Approximate values from a learned model for real and hypothetical materials (not calculations):

ML-r²SCAN with HSE06 band edges gives SnP3 on AlGaN2(000-1) (remark: this method failed a lab check) an n-SBH of 1.24 eV.
ML-r²SCAN with HSE06 band edges gives S vacancy in RaBiS3 (R-3) (in the growth that favours it most) (remark: further charges may be stable) a formation energy with the Fermi level at midgap of 0.39 eV.
ML-r²SCAN and r²SCAN+rVV10 gives Li2YCuI6 (Pmn2_1) a clamped-ion dielectric permittivity ε(∞) of 4.18.
ML-r²SCAN+U predicts that MgMn2Mo3O12 (P2/c) (remark: without LO-TO splitting) has a highest-frequency Γ mode without LO–TO splitting of 922 cm⁻¹.